Properties predicted by machine learning for real and hypothetical materials:

Q: What does ML-r2SCAN+rVV10 give for the (201) surface plane of MgPd2Al2 (P4/nmm, No. 129)?
A: The E_surf is 1.4 J m-2.